These calculated values have been blurred a little, so none is exact

crystal & symmetry & system & method & remark & result \\
\hline
monoclinic ZrO$_2$ & P2$_1$/c, #14 & lanthanum replacing zirconium paired with lanthanum replacing zirconium & approximate DFT-HSE06 & the host may rearrange around La_Zr–La_Zr(0) & complex binding energy for neutral defects (positive if bound) 1.65 eV \\
bixbyite Sc$_2$O$_3$ & - & nitrogen replacing oxygen paired with zirconium replacing scandium & approximate DFT-HSE06 & - & complex binding energy for N$_{O}$[+] + Zr$_{Sc}$[+] → (N$_{O}$-Zr$_{Sc}$)[2+] (positive if bound) -0.43 eV \\
baddeleyite-type HfO$_2$ & - & fluorine replacing oxygen paired with scandium replacing hafnium & approximate DFT-HSE06 & - & complex binding energy for F$_{O}$[+] + Sc$_{Hf}$[-] → (F$_{O}$-Sc$_{Hf}$)[0] (positive if bound) 0.34 eV \\
β-Si3N4 & P63/m & Si on N's site next to interstitial O & approximate DFT-HSE06 & Si_N–O_i(+1) can rearrange into a lower defect; the host may rearrange around Si_N–O_i(+1); Si_N–O_i can rearrange into a lower defect & E(+/-) - E$_{VBM}$ 2.89 eV \\
C & Fd$\bar{3}$m, #227 & substitutional germanium dopant paired with a substitutional phosphorus dopant & approximate DFT-HSE06 & - & complex binding energy for Ge$_{C}$[0] + P$_{C}$[0] → (Ge$_{C}$-P$_{C}$)[0] (positive if bound) -1.3 eV \\
InGaZnO4 & P2/m & Li on Zn's site next to a vacancy of In, an ordered alloy & approximate DFT-HSE06 & Li_Zn–v_In(0) can rearrange into a lower defect; the host may rearrange around Li_Zn–v_In(0); Li_Zn–v_In can rearrange into a lower defect; the host may rearrange around v_In(0) & complex binding energy for neutral defects (positive if bound) 1.42 eV \\
wurtzite GaN & P6$_3$mc, #186 & carbon replacing nitrogen paired with fluorine replacing nitrogen & approximate DFT-HSE06 & - & complex binding energy for C$_{N}$[-] + F$_{N}$[0] → (C$_{N}$-F$_{N}$)[-] (positive if bound) 0.26 eV \\
α-quartz SiO$_2$ & - & germanium replacing silicon paired with an oxygen vacancy defect & approximate DFT-HSE06 & Ge_Si–v_O(+2) may not be converged & E(2+/0) - E$_{VBM}$ 1.94 eV \\
β-Ga$_2$O$_3$ & C2/m, #12 & iron replacing gallium paired with indium replacing gallium & approximate DFT-HSE06 & - & E(+/0) - E$_{VBM}$ 1.27 eV \\
wurtzite BeO & P63mc & F on O's site next to a vacancy of Be & approximate DFT-HSE06 & - & E$_{CBM}$ - E(2+/+) 8.88 eV \\
sphalerite (ZnS) & - & sulfur divacancy & approximate DFT-HSE06 & - & E(0/2-) - E$_{VBM}$ 2.68 eV \\
wurtzite AlN & - & silicon replacing aluminum paired with a nitrogen vacancy defect & approximate DFT-HSE06 & Si_Al–v_N(-4) may not be converged & complex binding energy for Si$_{Al}$[-] + Vac$_{N}$[2-] + e⁻ → (Si$_{Al}$-Vac$_{N}$)[4-] (positive if bound) 2.54 eV \\
antiferrodistortive TiSrO$_3$ & - & fluorine replacing oxygen paired with sodium replacing strontium & approximate DFT-HSE06 & sensitive to the host's soft mode; the perfect host can distort, which the reference lacks & complex binding energy for neutral defects (positive if bound) 2.82 eV \\
rocksalt ZrN & Fm$\bar{3}$m, #225 & diffusion of the Cu$_{Zr}$-Vac$_{Zr}$ complex & approximate DFT-r2SCAN & - & 3D migration barrier 3.14 eV \\
hexagonal BN & - & oxygen replacing nitrogen paired with a nitrogen vacancy defect & approximate DFT-HSE06 & O_N–v_N(+1) has rearranged away from the named sites; O_N–v_N can rearrange into a lower defect & complex binding energy for neutral defects (positive if bound) 0.2 eV \\
hafnon (HfSiO$_4$) & - & fluorine replacing oxygen paired with an oxygen vacancy defect & approximate DFT-HSE06 & the host may rearrange around F_O(-1) & complex binding energy for F$_{O}$[-] + Vac$_{O}$[0] → (F$_{O}$-Vac$_{O}$)[-] (positive if bound) 0.35 eV \\